Machine-learning estimates, not calculations

| crystal | method | remark | work of separation per unit area [J/m^2] |
|---|---|---|---|
| tetragonal Mo5Ge3(101) on half-Heusler ZrCoBi(110) | ML-estimated r2SCAN+rVV10 | this method failed a lab check: work of separation | 2.5 |